{"formula": "La₄Pd₅Au₂", "sg": "P2/m", "case": "V_Au⁰, Au-rich", "xc": "ML-r2SCAN", "formation enthalpy [eV]": 1.36}
{"formula": "C₆H₈CdBr₂N₂", "sg": "P2₁/m", "case": "V_N⁰, N-rich", "xc": "ML-r²SCAN+rVV10", "formation enthalpy [eV]": 2.54}
{"formula": "ZrNiAl-type GdPdAl", "case": "V_Gd⁰, Gd-rich", "xc": "ML-r2SCAN", "formation enthalpy [eV]": 3.12}
{"formula": "MgSi3As4Se7", "sg": "R-3m", "case": "neutral Se vacancy, Se-rich", "xc": "ML-r²SCAN+rVV10", "formation enthalpy [eV]": 1.96}
{"formula": "Sr₁₃Nd₃Ga₈Ta₈O₄₈", "sg": "I-4", "case": "V_O⁰, O-rich", "xc": "ML-r2SCAN", "formation enthalpy [eV]": 5.14}
{"formula": "LuGaO", "sg": "Pc", "case": "V_O⁰, O-rich", "xc": "ML-r2SCAN", "formation enthalpy [eV]": 6.21}
{"formula": "YScSi", "sg": "I4/mmm", "case": "V_Sc⁰, Sc-rich", "xc": "ML-r2SCAN", "formation enthalpy [eV]": 2.00}
{"formula": "Sm₃NpN₄", "sg": "P2/c", "case": "V_N⁰, N-rich", "xc": "ML-r2SCAN", "formation enthalpy [eV]": 3.53}
{"formula": "Al₄Te₂S", "sg": "R-3m", "case": "V_S⁰, S-rich", "xc": "ML-r²SCAN+rVV10", "formation enthalpy [eV]": 3.45}
{"formula": "CdB₂Te₄", "sg": "Fd-3m", "case": "V_Te⁰, Te-rich", "xc": "ML-r²SCANh", "formation enthalpy [eV]": 2.09}
{"formula": "Ni₂Pd₃Au", "sg": "Pmma", "case": "V_Au⁰, Au-rich", "xc": "ML-r2SCAN", "formation enthalpy [eV]": 1.17}
{"formula": "Ag₅Si₂", "sg": "C2/c", "case": "V_Si⁰, Si-rich", "xc": "ML-r2SCAN", "formation enthalpy [eV]": 0.25}
{"formula": "HoRhGa₃", "sg": "I4/mmm", "case": "V_Ga⁰, Ga-rich", "xc": "ML-r2SCAN", "formation enthalpy [eV]": 1.41}
{"formula": "Th₅PSe₄", "sg": "P4/mmm", "case": "V_Se⁰, Se-rich", "xc": "ML-r2SCAN", "formation enthalpy [eV]": 4.18}
{"formula": "Bi₈BeIr₇O₃₂", "sg": "P1", "case": "V_Bi⁰, Bi-rich", "xc": "ML-r2SCAN", "formation enthalpy [eV]": 4.65}
{"formula": "BiGa₇N₈", "sg": "Cm", "case": "V_Bi⁰, Bi-rich", "xc": "ML-r2SCAN", "formation enthalpy [eV]": 1.60}
{"formula": "YAuCu", "sg": "P-6m2", "case": "neutral Cu vacancy, Cu-rich", "xc": "ML-r2SCAN", "formation enthalpy [eV]": 0.57}
{"formula": "CsNaMg2P2", "sg": "P4mm", "case": "neutral Mg vacancy, Mg-rich", "xc": "ML-r²SCAN+rVV10", "formation enthalpy [eV]": 3.66}
{"formula": "NdRh₂Si₂", "sg": "P4/nmm", "case": "V_Si⁰, Si-rich", "xc": "ML-r2SCAN", "formation enthalpy [eV]": 2.16}
{"formula": "W₄MoO₁₂", "sg": "P1", "case": "V_O⁰, O-rich", "xc": "ML-r²SCAN+U", "formation enthalpy [eV]": 4.87}
{"formula": "Y₃Pd₆Hf₅", "sg": "Immm", "case": "V_Pd⁰, Pd-rich", "xc": "ML-r2SCAN", "formation enthalpy [eV]": 2.49}
{"formula": "Pd₅Au₅Al₂", "sg": "C2/m", "case": "V_Au⁰, Au-rich", "xc": "ML-r2SCAN", "formation enthalpy [eV]": 0.84}
{"formula": "Tb₂Tm₂GaSbS₉", "sg": "P2₁", "case": "V_Ga⁰, Ga-rich", "xc": "ML-r²SCAN+rVV10", "formation enthalpy [eV]": 3.83}
{"formula": "GaRhPt₂", "sg": "I4/mmm", "case": "V_Rh⁰, Rh-rich", "xc": "ML-r2SCAN", "formation enthalpy [eV]": 0.61}